These calculated values have been blurred a little, so none is exact

We ran approximate HSE06 on a defect pair of Al at the Si position and Ti at the Si position ($\mathrm{Al_{Si}}$–$\mathrm{Ti_{Si}}$) in beta-silicon nitride (P6$_{3}$/m) and found that its pair binding energy (($\mathrm{Al_{Si}}$–$\mathrm{Ti_{Si}}$) (q = -1) from $\mathrm{Al_{Si}}$ (q = -1) + $\mathrm{Ti_{Si}}$ (q = 0), positive = bound) is -0.17 eV. We ran approximate HSE06 on a defect pair of Ga at the Si position and P at the Si position ($\mathrm{Ga_{Si}}$–$\mathrm{P_{Si}}$) in 4H-silicon carbide and found that its pair binding energy (neutral pair from neutral constituents, positive = bound) is 3.68 eV. We ran approximate HSE06 on a defect pair of Ag at the Zn position and a H interstitial ($\mathrm{Ag_{Zn}}$–$\mathrm{H_{i}}$) in wurtzite zinc oxide and found that its pair binding energy (Fermi level at the valence band maximum, positive = bound) is 0.59 eV. We ran approximate HSE06 on a defect pair of C at the O position and C at the O position ($\mathrm{C_{O}}$–$\mathrm{C_{O}}$) in o-hafnium oxide (Pca2$_{1}$) (remark: a level of C_O–C_O may be missing) and found that its pair binding energy (neutral pair from neutral constituents, positive = bound) is 4.88 eV. We ran approximate HSE06 on Hf on Y's site next to interstitial O in cubic Y2O3 (Ia-3) and found that its pair binding energy (neutral pair from neutral constituents, positive = bound) is 3.1 eV. We ran approximate HSE06 on Al on Si's site next to Zn on Si's site in diamond cubic Si (Fd-3m) and found that its pair binding energy (($\mathrm{Al_{Si}}$–$\mathrm{Zn_{Si}}$) (q = -1) from $\mathrm{Al_{Si}}$ (q = -1) + $\mathrm{Zn_{Si}}$ (q = 0), positive = bound) is 1.09 eV. When a defect pair of Al at the Zr position and Sr at the Zr position ($\mathrm{Al_{Zr}}$–$\mathrm{Sr_{Zr}}$) in monoclinic zirconia is calculated with approximate HSE06, the pair binding energy (Fermi level at the conduction band minimum, positive = bound) is -0.08 eV. When a defect pair of F at the S position and N at the S position ($\mathrm{F_{S}}$–$\mathrm{N_{S}}$) in 2H-molybdenum disulfide is calculated with approximate HSE06, the pair binding energy (Fermi level at the conduction band minimum, positive = bound) is 0.78 eV.